Surrogate-model predictions

Q: What does ML-HSE06 give for substitutional Li on the Sn sublattice next to a F atom at an interstitial site in alpha-SnO (remark: shallow levels aren't counted)?
A: The transition level above valence band (-1/-2) is 0.53 eV.

Task: estimate the ML-r2SCAN result for W substituting In and migrating via a In vacancy in the -2 charge state in zinc-blende InP.
Answer: activation energy for migration 2.03 eV

Task: estimate the ML-HSE06 result for a nearest-neighbor pair of S in place of one C atom and Pd substituting for C in 4H-SiC.
Answer: reaction energy gain for Pd_C(0) + S_C(+2) → Pd_C–S_C(+2) 0.22 eV

Task: estimate the ML-predicted HSE06 result for Mg in place of one Zn atom next to Re at an In site in crystalline InGaZnO4, with Ga and Zn ordered in rows (remark: shallow levels aren't counted).
Answer: transition level above valence band (+3/+2) 1.71 eV

Task: estimate the ML-predicted r2SCAN result for interstitial S with charge -2 in zircon, ZrSiO4.
Answer: diffusion barrier 0.36 eV

Q: What does ML-predicted HSE06 give for Cu at an interstitial site paired with a single Mo atom replacing Al at nearest-neighbour distance in α-Al2O3 [R-3c] (remark: shallow levels aren't counted)?
A: The E(+1/0) − E_VBM is 5.5 eV.

Task: estimate the ML-r2SCAN result for Na atom at an interstitial site in the +1 charge state in ZrO2 (monoclinic).
Answer: migration barrier 2.34 eV

Task: estimate the ML-HSE06 result for the nearest-neighbour configuration of an empty O lattice site and Se on the O sublattice in monoclinic HfO2 (remark: shallow levels aren't counted).
Answer: +4/+2 ionization level above the VBM 1.41 eV

Q: What does surrogate HSE06 give for substitutional Sn on the Ga site and substitutional Cu on the Ga site side by side in wurtzite GaN (remark: shallow levels aren't counted)?
A: The transition level below conduction band (0/-1) is 1.86 eV.

Task: estimate the estimated HSE06 result for the first-neighbour pair formed by the Sn_Ga substitutional defect and one Ni atom in an interstitial position in β-Ga2O3 [C2/m] (remark: shallow levels aren't counted).
Answer: transition level above valence band (+3/+2) 2.04 eV

Q: What does surrogate HSE06 give for the Be_i-Si_i complex in diamond cubic Si [Fd-3m] (remark: shallow levels aren't counted)?
A: The +1/0 level relative to the VBM is 0.54 eV.

Q: What does ML-HSE06 give for an Al_Si substitution paired with an extra, interstitial Cr atom in sinoite (Si2N2O) (remark: shallow levels aren't counted)?
A: The transition level above valence band (0/-1) is 4.56 eV.

Q: What does ML-HSE06 give for the N_O-Cu_i complex in α-quartz SiO2?
A: The fixed-charge binding energy for N_O(-1) + Cu_i(+1) → N_O–Cu_i(0) is 2.01 eV.

Q: What does ML-predicted HSE06 give for the nearest-neighbour pair of substitutional O on the Ge site and a single Al atom replacing Ge in diamond-cubic Ge?
A: The binding energy (positive if they attract) (between neutral defects) is 1.75 eV.

Q: What does ML-predicted HSE06 give for Zr on W's site next to interstitial Ni in 2H-WSe2 (remark: shallow levels aren't counted)?
A: The 0/-1 charge-state transition energy above the VBM is 0.32 eV.

Task: estimate the ML-HSE06 result for S on O's site next to a vacancy of O in α-quartz GeO2 (remark: shallow levels aren't counted).
Answer: distance of the +3/+2 level below the conduction band 5.19 eV